| crystal | symmetry | case | functional | result |
|---|---|---|---|---|
| ScNbO4 | C2/c | - | ML-r2SCAN | predicted band gap including spin-orbit coupling 3.87 eV |
| YCo2O4 | C2/c | - | ML-HSE06 | RI 2.22 |
| CsMg₄Sb₃ | P4/mmm | - | ML-r²SCAN+rVV10 | hole effective mass along the c axis 0.56 mₑ |
| Mg6Zn2Ga | Immm | - | ML-r2SCAN | bulk modulus −V(∂P/∂V) 47 GPa |
| Ca₆Sb₂As | P-62m | - | ML-r2SCAN | maximum ρλ over the transport axes 132 ×10⁻¹⁶ Ω m² |
| Sr₂NiGe₃ | P6/mmm | - | ML-r2SCAN | DOS at the Fermi level 0.380 per eV per atom |
| Hf4TiC5 | I4/m | - | ML-r2SCAN | visible transmittance T_vis at a film thickness of 10 nm 31.1 % |
| CaLa₂Pt₂ | Cmmm | - | ML-r2SCAN | C11 84 GPa |
| Na₂SnSe₂S | Cmc2₁ | - | ML-r²SCAN+rVV10 shifted to the HSE06 gap | refractive index nc at 589 nm 2.37 |
| Ba8Pd2N | C2/m | - | ML-r²SCAN+rVV10 | reflectivity at 633 nm 42.1 % |
| Co₄Hf₃TiO₁₂ | Pm | - | ML-r2SCAN | transverse sound velocity 3.16 km/s |
| MnNbO₃ | P-1 | - | ML-r²SCAN+U | predicted volume deformation potential of the minimum direct band gap 1.72 eV |
| Mn₂AlV₂₄Ga₃Ge₃ | P-6m2 | - | ML-r2SCAN | bandwidth of hyperbolic dispersion 0.000 eV |
| TlScS₂ | P6₃/mmc | absolute temperature 300 K | ML-r2SCAN | four-phonon scattering as a percentage of all scattering of heat-carrying phonons 20.7 |
| Hf₄Pt₇Sb₆ | Im-3m | - | ML-r2SCAN | mass density 13.7 g/cm3 |
| SrY₂MgRu | P4/mmm | - | ML-r2SCAN | Q_LSP (−ε′/ε″) at 633 nm 0.16 |
| Ca₃Ga₆CoNi₂Pt₃ | Pm | - | ML-r2SCAN | C66 33.2 GPa |
| lithium hexafluorostannate | P321 | - | ML-r²SCAN+SOC | conduction-electron spin splitting 0.0 meV |
| Y₃IrNi₂Al₃ | P-62m | - | ML-r2SCAN | transverse sound velocity 2.24 km/s |
| HfWNi₆ | P-6m2 | - | ML-r2SCAN | ρ0 × λ 16.4 ×10⁻¹⁶ Ω m² |
| C₁₁H₁₂S₅ | P1 | - | ML-r²SCAN+SOC | r2SCAN+SOC band gap 1.97 eV |
| Zr₅Ta₃Cu₂O₂ | Ibam | - | ML-r2SCAN | tensile modulus 190 GPa |
| Tl₂MoSe₄ | I-42m | - | ML-r2SCAN | atomic volume 30.8 Å³ per atom |
| Sr5Fe2N6 | C2/c | - | ML-r2SCAN | first-order pressure coefficient of the electronic gap -4 meV/GPa |
| niobium pentafluoride | Pnma | absolute temperature 300 K | ML-r2SCAN | lattice thermal diffusivity 0.43 mm²/s |
| NbCoBe3 | Cmcm | - | ML-r2SCAN | current spin polarisation P 4 % |
| Mg₈MnIn₇F₄₀ | C2 | - | ML-r2SCAN | mass density 4.23 g/cm3 |
| Y₃PdZn₃Ge₂ | P-62m | - | ML-r2SCAN | maximum ρλ over the transport axes 32.2 ×10⁻¹⁶ Ω m² |
| LiSc₆AsPd₄O₁₇ | R3 | - | ML-r2SCAN | universal anisotropy index A^U 0.152 |
| La₂GeBi₄ | P-4m2 | - | ML-r²SCAN+rVV10 | Debye temp. 168 K |
| Ra2CaSeO6 | Fm-3m | - | ML-r²SCAN shifted to the HSE06 gap | α_dir(589 nm) 0.0 per μm |
| NaZnVO₄ | I-4 | - | ML-r²SCAN shifted to the HSE06 gap | Δn(589 nm) 0.0245 |